Neural-network predictions for real and hypothetical materials

Formula & Space group & Theory & Birefringence Δn at 589 nm \\
\hline
LaTl$_{2}$Br$_{5}$ & No. 62 & ML-r2SCAN+rVV10 shifted to the HSE06 gap & 0.027 \\